A fitted model's guesses for known or invented materials (not first-principles results):

ML-r2SCAN with HSE06's shift gives amorphous Ca52Si48 oxynitride with 50% N (remark: a learned potential made the glass; this method failed a lab check) an estimated Tauc gap of 4.39 eV.